Estimates for ideal, clean interfaces

ML-r2SCAN+rVV10 run on cubic YMg(100) deposited on cubic LaPt₂(110) finished: ideal work of separation = 3.48 J/m²
ML-r2SCAN+rVV10 run on trigonal TiSe₂(0001) deposited on TiSi₂(001) (Fddd) finished: ideal work of separation = 1 J/m²
ML-r2SCAN+rVV10 run on hexagonal AuSn(10-11) deposited on hexagonal CdSe(10-10) (remark: this method failed a lab check: work of separation) finished: ideal work of separation = 0.8 J/m²
ML-r2SCAN+rVV10 run on rhombohedral Bi₂Te₃(0001) deposited on monoclinic PbTi₃O₇(001) finished: ideal work of separation = 0.29 J/m²
ML-r2SCAN+rVV10 run on orthorhombic BaPd(111) deposited on orthorhombic TiB(001) finished: ideal work of separation = 2.28 J/m²
ML-r2SCAN+rVV10 run on cubic SrMg(100) deposited on tetragonal BaHCl(001) (remark: this method failed a lab check: work of separation) finished: ideal work of separation = 0.36 J/m²
ML-r2SCAN+rVV10 run on tetragonal Mo₃B₂(201) deposited on cubic FeNi₃(110) finished: ideal work of separation = 4.77 J/m²
ML-r2SCAN+rVV10 run on hexagonal TaSi₂(0001) deposited on cubic ZnSe(110) (remark: this method failed a lab check: work of separation) finished: ideal work of separation = 1.13 J/m²